Read every value below as a machine-learned estimate of what the stated method would give, not as a calculation or measurement. Some random noise has been added.

The predicted E_b (positive = bound) for neutral defects for the complex formed by a Sr-site vacancy and Mn substituting for Ti in antiferrodistortive strontium titanium oxide, using estimated HSE06, is -0.1 eV.
Here the interfacial segregation energy for an extra molybdenum atom between lattice sites at the Hf/Si(001) interface (remark: an idealized interface) is given by estimated r²SCAN as about -2.0 eV.
We consider a layer of Cu(111) on a substrate of Sc-ended ScB2(0001) with chlorine at an areal density of 3.9 nm^-2 sandwiched between them (remark: this method has passed no lab check, and failed one on pairs that react), for which the estimated r2SCAN+rVV10 film-substrate work of separation (including relaxation, with the impurity remaining on the surface where it is more stable) is about 1.0 J/m^2.
Turning to Au on In's site next to Ni on In's site in zinc-blende InP (F-43m), the estimated HSE06 binding energy E$_b$ (neutral pair from neutral constituents, positive = bound) amounts to 0.2 eV.
If you need the total binding energy for the dopant-decorated vacancy BGa2V in α-Ge (remark: all defects neutral), estimated HSE06 gives 0.9 eV.
The estimated HSE06 value of the interstitial-to-cluster binding energy for the complex formed when the Ru_i defect joins a cluster of four Al substituted next to a vacancy in diamond cubic Si (Fd-3m) (remark: all defects neutral) is about 2.63 eV.
Going by estimated r2SCAN+rVV10, the interfacial work of separation for Au(111) in contact with O-ended PdCoO2(0001) across an interface containing 12.5 sulfur atoms per square nanometre (remark: this method has passed no lab check, and failed one on pairs that react) should be 0.6 J/m^2.
Evaluating the interface segregation energy for substitutional antimony placed at the Ti2In5-on-Si(001) interface (remark: an idealized interface) with estimated r²SCAN gives -0.6 eV.
The short answer is that the estimated r²SCAN dopant segregation energy (positive if the dopant prefers the semiconductor interior to every interface site) for indium on a host lattice site at the buried interface of Nb (bcc)-covered Ge(001) (remark: an idealized interface) is -1.2 eV.
The short answer is that the estimated r²SCAN segregation energy (final minus initial energy as the dopant leaves the semiconductor interior for the best interface site) for zirconium at an interstitial site in the interfacial region of Hf4CuSi4/SiGe(110) (remark: an idealized interface) is -3.63 eV.
For substitutional aluminum at the buried interface of V5Si3-covered SiGe(110) (remark: an idealized interface), the estimated r²SCAN interface segregation energy (lowest-energy interface site minus semiconductor bulk site) is -1.2 eV.
In this work, the binding energy (positive if they attract) (between neutral defects) for a complex of a Zr-on-Ge substitution and an Al interstitial defect in zinc-blende SiGe (F-43m, an ordered alloy) at the estimated HSE06 level is about 3.4 eV.
Modelling Ag(001) bonded to rutile-type GeO2(100) with chlorine at 11.9 atoms per nm² in between (remark: this method failed a lab check: a work of adhesion's change between two substrates) with estimated r2SCAN+rVV10, one finds that the impurity-modified work of separation is 0.5 J/m^2.
The segregation energy per atom (most stable interface position minus a position inside the semiconductor) obtained with estimated r²SCAN for an interstitial silver atom at the interface between a-La2O3 and Si(001) (remark: an idealized interface; a learned potential made the glass) is about -1.57 eV.
The entry for a film of V(110) on TeO2(101) with a sheet density of 1.0e15 magnesium atoms per cm² at the interface (remark: not checked against measurements) records the estimated r²SCAN relaxed adhesion energy (work per area to split the interface, minimized over which surface keeps the impurity) as 2.3 J/m^2.
